Estimates from a network trained on simulations for possibly hypothetical materials:

With ML-r2SCAN+rVV10, we obtain for amorphous titanium tungsten germanium oxide (Ti₀.₅₇W₀.₃₅Ge₀.₀₈O₂.₃₅) (remark: a learned potential made the glass) a formation energy of -2.72 eV/atom.
With ML-DFT-r2SCAN, we obtain for the (201) facet of BaMgSi₄ (Cmmm) a work function of 3.51 eV.
Calculations on SiO₂(100) (P4₁2₁2) on TiO₂(110) (P4₂/mnm) with ML-r2SCAN+rVV10 with HSE06 band edges yield a valence offset (film less substrate) of -0.79 eV.
With ML-DFT-r2SCAN, we obtain for Hf₃Al₂Pd₂ (C2/m) a plasma frequency of 3.11 eV.
With ML-r2SCAN+rVV10 with HSE06 band edges, we obtain for Pb on Bi's site in BiPS4 (Ibca) (in the growth that favours it most) (remark: further charges may be stable) a formation energy with Fermi level in mid gap of 0.20 eV.
Calculations on Hf₂TeI₂ (R3m) with ML-DFT-r2SCAN yield a plasma energy in r2SCAN of 1.18 eV.
With ML-r2SCAN+U, we obtain for Sr₆Mn₃Si₆Ge₂O₂₅ (P-42₁m) (at T = 300 K) an isotopically pure lattice thermal conductivity of 1.24 W/(m K).
With ML-r2SCAN with HSE06 band edges, we obtain for V_S in KTiAsS₄ (P2₁/c) (growth conditions most conducive to defect formation) (remark: further charges may be stable) a formation energy with Fermi level in mid gap of 0.87 eV.